# Estimates from a network trained on simulations for real and hypothetical materials (not simulated directly)

formula	symmetry	method	estimated minimum direct band gap [eV]
monoclinic MoRaSeO$_{6}$	C2	ML-hybrid DFT (HSE06)	4.0
tetragonal SnMn$_{5}$Cd$_{3}$Sr$_{3}$O$_{18}$	I$\bar{4}$	ML-r2SCAN+U	1.5
monoclinic AsN$_{9}$S	P2$_{1}$/c	ML-hybrid DFT (HSE06)	4.2
LiMoSe2	P1	ML-DFT (r2SCAN)	1.1
Si14H18CuP4N10O13	P-1	ML-hybrid DFT (HSE06)	3.9
Se11H4O3As2	Pbcm	ML-hybrid DFT (HSE06)	2.2
trigonal YNb$_{7}$O$_{19}$ (yttrium niobium oxide)	P321	ML-hybrid DFT (HSE06)	4.0
orthorhombic ordered Cs$_{0.5}$KLi$_{0.5}$O	Pnnm	ML-hybrid DFT (HSE06)	3.4